Calculated results with some random noise added

Calculations on In replacing a Hf atom paired with In replacing a Hf atom in monoclinic HfO2 (P21/c) with approximate HSE06 (remark: the host may rearrange around In_Hf(+1)) yield a Fermi-level-dependent binding energy at the host's own trapped hole's level of 0.79 eV.
With approximate r2SCAN, we obtain for the -1 state of F in interstitial configuration in GaN (P63mc) (wurtzite) a long-range migration barrier (along [0 0 1]) of 1.91 eV.
Calculations on a complex of one F atom in an interstitial position and Ti occupying one Si site at nearest-neighbour separation in 4H-SiC with approximate HSE06 yield a E_B (neutral) of 1.11 eV.
Calculations on one C atom in place of a host O atom as a nearest neighbour of Y on the Zr sublattice in monoclinic ZrO2 with approximate HSE06 (remark: C_O–Y_Zr(+5) may not be converged) yield a +5/+3 level relative to the VBM of 2.2 eV.
With approximate HSE06, we obtain for a vacant O site beside an O vacancy in α-Al2O3 a binding energy, neutral complex from neutral partners of 0.09 eV.
With approximate HSE06, we obtain for a complex of Ga at a Si site and a S atom occupying an O site in α-quartz SiO2 a fixed-charge binding energy (q = 0) of 2.05 eV.
With approximate HSE06, we obtain for the S-on-N substitution and a single Si atom replacing B on neighbouring sites in cubic BN a fixed-charge binding energy for S_N(+1) + Si_B(-1) → S_N–Si_B(0) of -0.05 eV.
With approximate HSE06, we obtain for Cd at an Al site in wurtzite AlN a ε(0/-1) above the valence band maximum of 0.99 eV.
With approximate HSE06, we obtain for a palladium atom occupying a silicon site next to interstitial hydrogen in silicon a binding energy evaluated at the conduction band's bottom of 0.94 eV.
Calculations on Mg on Hf's site next to Sc on Hf's site in HfZrO4 (Pc) (an ordered alloy) with approximate HSE06 (remark: the host may rearrange around Mg_Hf–Sc_Hf(0)) yield a ε(0/-1) − E_V of 1.16 eV.
With approximate r2SCAN, we obtain for Ag(i) with charge +1 in SnO (P4/nmm) (tetragonal) a migration barrier (within the (0 0 1) plane) of 0.01 eV.
Calculations on one F atom in place of a host O atom in the first coordination shell of the O interstitial in bixbyite Y2O3 with approximate HSE06 (remark: the host may rearrange around F_O–O_i(0)) yield a binding energy (positive if they attract) (between neutral defects) of 3.53 eV.
Calculations on P on Si's site next to interstitial H in beta-Si3N4 with approximate HSE06 yield a binding energy of the neutral pair of 3.93 eV.
With approximate r2SCAN, we obtain for interstitially diffusing N with charge 0 in diamond (unpaired electrons: 1) a hopping barrier for long-range diffusion (in all three dimensions) of 1.95 eV.
With approximate HSE06, we obtain for a nearest-neighbor pair of a vacant Mo site and Ta replacing a Mo atom in bulk 2H-MoS2 a neutral binding energy of 0.41 eV.
Calculations on B migration by the interstitial mechanism in Ga2O3 (C2/m) (β-phase, charge +3) with approximate r2SCAN yield a migration barrier (along [0 1 0]) of 1.5 eV.